Crystal & Symmetry & Functional & Lowest-energy plasmon [eV] \\
\hline
ClAuGa$_2$Ir & Imm2 & ML-r2SCAN & 14 \\
Sr4AlZnSi2 & P63mc & ML-r2SCAN & 11 \\
Sn$_2$PtSr & P2$_1$/m & ML-r2SCAN & 12 \\
CdGe$_3$Pd$_6$Se$_4$ & Pm & ML-r2SCAN & 17 \\
BiAu$_2$P$_2$ & Cmcm & ML-r2SCAN & 15 \\
GaAgSr$_2$ & P2$_1$/m & ML-r2SCAN & 9 \\
Ca4Be4AlZn6Ni4 & C2/m & ML-r2SCAN & 13 \\
Au$_6$FeV$_3$Y$_6$Ca$_3$ & R$\bar{3}$m & ML-r2SCAN & 12 \\
SrLa4Y4Pd3 & P4/mmm & ML-r2SCAN & 11 \\
WCeC$_2$ & P1 & ML-r2SCAN & 17 \\
Zn$_3$ZrMg$_4$La & Pmma & ML-r2SCAN & 12 \\
SnNiBa$_2$ & P2$_1$/m & ML-r2SCAN & 9 \\
NiAl$_2$Y$_3$Sr & Cmmm & ML-r2SCAN & 12 \\
SrRuRhSb2 & I-4m2 & ML-r2SCAN & 14 \\
Bi$_3$TeSe$_6$ & P2$_1$/m & ML-r2SCAN+rVV10 & 16 \\
Sr$_{16}$Ga$_4$Ge$_9$Pt$_3$ & Pmm2 & ML-r2SCAN & 12 \\